ML estimates for real and hypothetical materials (not simulated directly):

ML-r²SCAN+rVV10 gives C9H16O5Si2 (C2/c) (remark: without LO-TO splitting) a highest Γ-point phonon frequency of 3154 1/cm.

ML-r²SCAN gives TaPd2 on a Ge (111) substrate an interfacial energy σ of 0.31 J m⁻².

ML-r²SCAN predicts that Y5Ge3 on an In2AsP (110) substrate has an interfacial energy σ of -1.14 J m⁻².

ML-r²SCAN predicts that zirconium-platinum-phosphorus glass (65 at.% Zr, 26 at.% Pt and 9 at.% P) (remark: a learned potential made the glass) has a gravimetric density of 9.30 g/cm^3.

ML-r²SCAN+rVV10 gives the (0001) surface of Sb2SnO4 (R-3m) an ionization potential (IP) of 4.93 eV.

ML-r²SCAN predicts that a (010) slab of Al2AuCa (Cmcm) has a surface formation energy of 0.92 J m⁻².

ML-r²SCAN+rVV10 gives Sr3Li2F8 (C2/m) a shear modulus μ of 17.5 GPa.

ML-r²SCAN+rVV10 predicts that Pnma P2O5(100) on Fd-3m MgAl2O4(110) (remark: this method failed a lab check) has a work of interfacial separation of 0.68 J m⁻².

ML-r²SCAN+rVV10 with HSE06 band edges predicts that arsenic-site phosphorus (PAs) in zinc metaarsenite (P21/c) (growth conditions giving the lowest defect formation energy) (remark: further charges may be stable) has a defect formation energy with E_F halfway between the VBM and CBM of 1.08 eV.

ML-HSE06 predicts that a (010) slab of CaCu7Ge7PdO24 (P-1) (from the bulk band edges) has an ionization potential (IP) of 7.92 eV.

ML-HSE06 gives a (110) slab of Sn3Zn2O8 (C2/m) (from the bulk band edges) an ionization potential (IP) of 8.28 eV.

ML-r²SCAN predicts that InMgLaS6 (P2/c) has a formation enthalpy of -1.22 eV atom⁻¹.

ML-r²SCAN with HSE06 band edges gives Ni3B on ZnS(001) (remark: this method failed a lab check) a barrier height Φ_Bn of 1.32 eV.

ML-HSE06+SOC predicts that In0.6875Al0.3125As/InAs0.25P0.75 on In0.375Al0.625As(001) (remark: this method failed a lab check) has a conduction band offset of InAs0.25P0.75 with respect to In0.6875Al0.3125As of -0.10 eV.

ML-RPBE gives a (102) slab of Pt9TaMg2 (P4/mmm) a DFT-RPBE adsorption energy E_ads of O of -0.15 eV.

ML-r²SCAN+rVV10 with HSE06 band edges gives the tetragonal CuBSe2 (103)/rhombohedral Tl2O (0001) heterointerface a valence band offset of CuBSe2 with respect to Tl2O of 0.03 eV.

ML-r²SCAN predicts that a (20-21) slab of RuZrSi (P-62m) has a surface formation energy of 2.28 J m⁻².

ML-r²SCAN+rVV10 predicts that amorphous Hf20.5La15.4O64.1 (remark: a learned potential made the glass) has a per-atom formation energy of -3.77 eV atom⁻¹.

ML-HSE06 predicts that a (100) slab of pyrochlore Pt2Nd2O7 (from the bulk band edges) (remark: 4f levels left out) has an ionization potential (IP) of 4.07 eV.

ML-r²SCAN predicts that PtCoO2 on a CdTe (001) substrate has an interfacial energy σ of -1.32 J m⁻².

ML-HSE06+SOC predicts that In0.375Al0.5625Ga0.0625N/GaN, pseudomorphic on GaN(0001) (remark: this method failed a lab check) has a conduction band offset of GaN with respect to In0.375Al0.5625Ga0.0625N of 0.46 eV.

ML-r²SCAN gives the (111) surface of VWFe2 (P4/mmm) a surface formation energy of 2.76 J m⁻².

ML-r²SCAN gives a (0001) slab of InNi6Rh (R-3m) a surface formation energy of 1.62 J m⁻².

ML-r²SCAN with HSE06 band edges predicts that hafnium-site scandium (ScHf) in TaHf2InO8 (I-42m) (growth conditions giving the lowest defect formation energy) (remark: further charges may be stable) has a defect formation energy with E_F halfway between the VBM and CBM of 0.14 eV.